Estimates for ideal, clean interfaces

P4/nmm ZrS(001) on R-3c InF3(10-14) by ML-predicted r²SCAN+rVV10 (remark: this method failed a lab check: work of separation) -> work of separation 1.5 J m⁻²
Fm-3m AcH2(111) on Ibam V6Si5(011) by ML-predicted r²SCAN+rVV10 -> work of separation 1.8 J m⁻²
cubic CdF2(111) covered by cubic LaTe(100) by ML-predicted r²SCAN+rVV10 (remark: this method failed a lab check: work of separation) -> work of separation 1.1 J m⁻²
cubic CuI(110) covered by pyrite-type PdAs2(110) by ML-predicted r²SCAN+rVV10 (remark: this method failed a lab check: work of separation) -> work of separation 0.9 J m⁻²
tetragonal Cr5B3(101) covered by cubic Ir(110) by ML-predicted r²SCAN+rVV10 -> work of separation 5.8 J m⁻²
hexagonal TaSi2(10-10) covered by cubic LaPt2(110) by ML-predicted r²SCAN+rVV10 -> work of separation 2.9 J m⁻²
cubic FeNi3(111) covered by orthorhombic Cu2SnTe3(101) by ML-predicted r²SCAN+rVV10 -> work of separation 2 J m⁻²
cubic RuSi(110) covered by orthorhombic RuSb2(101) by ML-predicted r²SCAN+rVV10 -> work of separation 2.7 J m⁻²
P-3m1 Ge2Sb2Te5(0001) on P42/mnm SnO2(110) by ML-predicted r²SCAN+rVV10 -> work of separation 0.4 J m⁻²
cubic CdS(110) covered by tetragonal AgAlSe2(101) by ML-predicted r²SCAN+rVV10 -> work of separation 0.5 J m⁻²
tetragonal Ba2ZnN2(101) covered by tetragonal TaRu(110) by ML-predicted r²SCAN+rVV10 (remark: this method failed a lab check: work of separation) -> work of separation 2.3 J m⁻²
Pna21 ZnSiN2(010) on Pbca HfO2(001) by ML-predicted r²SCAN+rVV10 -> work of separation 3.4 J m⁻²
tetragonal TiAl(001) covered by cubic TiN(100) by ML-predicted r²SCAN+rVV10 -> work of separation 2.9 J m⁻²
rhombohedral NaTmS2(10-14) covered by orthorhombic Cr3C2(001) by ML-predicted r²SCAN+rVV10 (remark: this method failed a lab check: work of separation) -> work of separation 1.8 J m⁻²
tetragonal NbRu(110) covered by orthorhombic IrGe(011) by ML-predicted r²SCAN+rVV10 -> work of separation 4.1 J m⁻²
rhombohedral Ti2O3(0001) covered by orthorhombic Nb2C(100) by ML-predicted r²SCAN+rVV10 -> work of separation 3.7 J m⁻²
orthorhombic Sc2Te3(001) covered by cubic CdSe(110) by ML-predicted r²SCAN+rVV10 -> work of separation 0.9 J m⁻²
trigonal MgAl2C2(0001) covered by cubic PdCu3(111) by ML-predicted r²SCAN+rVV10 (remark: this method failed a lab check: work of separation) -> work of separation 2.2 J m⁻²
cubic Mg3P2(100) covered by cubic CaSe(100) by ML-predicted r²SCAN+rVV10 -> work of separation 0.6 J m⁻²
orthorhombic SrCaSi(100) covered by orthorhombic Mg2SiO4(100) by ML-predicted r²SCAN+rVV10 -> work of separation 1.3 J m⁻²
hexagonal AlB2(0001) covered by rhombohedral perovskite LaCuO3(11-20) by ML-predicted r²SCAN+rVV10 -> work of separation 5.5 J m⁻²
orthorhombic LaGaO3(001) covered by tetragonal TiAl3(112) by ML-predicted r²SCAN+rVV10 (remark: this method failed a lab check: work of separation) -> work of separation 1.6 J m⁻²
rhombohedral LaAlO3(10-14) covered by cubic LuMg(100) by ML-predicted r²SCAN+rVV10 (remark: this method failed a lab check: work of separation) -> work of separation 2.1 J m⁻²
hexagonal AlN(11-20) covered by orthorhombic NiSi(001) by ML-predicted r²SCAN+rVV10 (remark: this method failed a lab check: work of separation) -> work of separation 2.5 J m⁻²